# Learned estimates of DFT results (not simulated directly)

ML-r²SCAN gives TaNb₄Sb₄ [I4/m] an average interband ε₂ between 800 and 2500 nm of 35.0.
ML-r2SCAN shifted to the HSE06 gap gives LiBa4Si4N8F [P4nc] an ideal PCE at 0.5 μm absorber thickness (direct transitions only) of 0.4 %.
ML-r2SCAN+rVV10 gives H₅C₂N₆O [P1] a volume of 8.84 A^3/atom.
ML-r2SCAN shifted to the HSE06 gap gives CsRbHfO₃ [C2/c] an ideal PCE at 0.5 μm absorber thickness (direct transitions only) of 0.0 %.
ML-r²SCAN predicts that HfAl₂ [P6/mmm] has a real part of the dielectric constant at a wavelength of 633 nm of 4.3.
ML-r²SCAN predicts that HfBi₂Nb₂ [P2₁/m] has a resistivity scaling figure of merit ρλ for the best axis of 15.3 ×10⁻¹⁶ Ω m².
ML-r²SCAN gives Mn₃Ca₂ [R-3m] a modulus of elasticity of 58 GPa.
ML-r²SCAN predicts that GdNiC₂ [Amm2] has a real part of the dielectric constant at a wavelength of 633 nm of 7.4.
ML-r²SCAN predicts that GdRh2B2Ge [I4/mmm] has a reflectance at 633 nm of 51.3 %.
ML-r²SCAN predicts that Y₅CoCu₂ [Pbam] has an ε2^inter(3 eV) of 10.0.
ML-r2SCAN+rVV10 predicts that CsRbLa2Ho2Ag6Se10 [Cmcm] has a vibrational free energy at 600 K of -229 meV/atom.
ML-r²SCAN gives In₂PdGe [P2₁/m] a (ρλ)_max (worst transport axis) of 17.0 ×10⁻¹⁶ Ω m².
ML-r²SCAN predicts that GdY₃V₄O₁₆ [C222] (evaluated at temperature T = 300 K) has a κ_lat (c axis) of 6.9 W m-1 K-1.
ML-r2SCAN + SOC predicts that CdHf(BO₃)₂ [P1] has a SOC-induced conduction-band spin splitting of 0.1 meV.
ML-r2SCAN with HSE06's shift gives amorphous (HfO₂)₀.₅₃₃(ZrO₂)₀.₂₅₅(Nb₂O₅)₀.₁₀₉(Al₂O₃)₀.₁₀₃ (remark: a learned potential made the glass; this method failed a lab check) a refractive index at 633 nm of 2.099.
ML-r²SCAN gives PdPtAlIn [I-4m2] a minimum principal-axis bare plasma energy ħω_p,min of 5.62 eV.